Machine-learning estimates, not calculations

With estimated r2SCAN+rVV10, we obtain for a film of Fe₃O₄(110) on cubic CdS(110) (remark: this method failed a lab check: work of separation) a W_sep of 1.04 J/m².

With estimated r2SCAN+rVV10, we obtain for a film of monoclinic Al₂O₃(100) on TlF(001) a W_sep of 0.77 J/m².

With estimated r2SCAN+rVV10, we obtain for a film of TiSe(101̄0) on Nb₃Se₄(112̄0) a W_sep of 0.53 J/m².

With estimated r2SCAN+rVV10, we obtain for Pm-3m TbZn(111) on Pm-3m ScPt3(111) a W_sep of 3.45 J/m².

With estimated r2SCAN+rVV10, we obtain for a film of HgF₂(110) on SrSnO₃(010) a W_sep of 1.63 J/m².

Calculations on a film of Ti(101̄1) on ZrPtGe(100) with estimated r2SCAN+rVV10 yield a W_sep of 4.17 J/m².

Calculations on a film of Al(111) on La₄Ti₃O₁₂(011̄2) with estimated r2SCAN+rVV10 (remark: this method failed a lab check: work of separation) yield a W_sep of 1.32 J/m².

With estimated r2SCAN+rVV10, we obtain for a film of Rh(100) on hexagonal YSi₂(101̄1) a W_sep of 4.62 J/m².

With estimated r2SCAN+rVV10, we obtain for a Sr(111) coating on delafossite-type PtCoO₂(112̄0) (remark: this method has passed no lab check, and failed one on pairs that react) a W_sep of 2.77 J/m².

With estimated r2SCAN+rVV10, we obtain for Pm-3m TaIr3(111) on Fm-3m Ac(111) a W_sep of 3.46 J/m².

Calculations on a film of ScB₁₂(111) on AlGaN₂(010) [wurtzite (10-10)] with estimated r2SCAN+rVV10 (remark: this method failed a lab check: work of separation) yield a W_sep of 3 J/m².

With estimated r2SCAN+rVV10, we obtain for a film of HfH₂(101) on CaBr₂(100) (remark: this method failed a lab check: work of separation) a W_sep of 0.22 J/m².

Calculations on a film of Pb(111) on A15 W(111) with estimated r2SCAN+rVV10 yield a W_sep of 3.15 J/m².

With estimated r2SCAN+rVV10, we obtain for a film of Pd₂Ge(112̄1) on K₂Te(111) (remark: this method failed a lab check: work of separation) a W_sep of 0.57 J/m².

Calculations on a film of SmSI(0001) on hexagonal ZnS(0001)B with estimated r2SCAN+rVV10 yield a W_sep of 0.19 J/m².

Calculations on a film of PdAs₂(111) on GaPO₄(0001) with estimated r2SCAN+rVV10 (remark: this method failed a lab check: work of separation) yield a W_sep of 1.52 J/m².

Calculations on a film of YZn(111) on MgPd(111) with estimated r2SCAN+rVV10 yield a W_sep of 3.21 J/m².

Calculations on a film of Ti₂AlN(0001) on MnTe(101̄0) with estimated r2SCAN+rVV10 (remark: this method failed a lab check: work of separation) yield a W_sep of 2.29 J/m².

Calculations on a film of CaAg(010) on VTc(110) with estimated r2SCAN+rVV10 yield a W_sep of 2.18 J/m².

Calculations on P6/mmm ThNi2(0001) on Fm-3m PbS(100) with estimated r2SCAN+rVV10 (remark: this method failed a lab check: work of separation) yield a W_sep of 2.1 J/m².

Calculations on Im-3m K(110) on Pnma PtGe(011) with estimated r2SCAN+rVV10 yield a W_sep of 1.3 J/m².

Calculations on a film of YGe₃(010) on monoclinic Al₂O₃(100) with estimated r2SCAN+rVV10 (remark: this method failed a lab check: work of separation) yield a W_sep of 0.92 J/m².

Calculations on a film of VTc(110) on Y₃Ge₅(001) with estimated r2SCAN+rVV10 yield a W_sep of 3.34 J/m².

With estimated r2SCAN+rVV10, we obtain for a film of AlInAs₂(100) [zincblende (110)] on K₂SnCl₆(110) a W_sep of 0.35 J/m².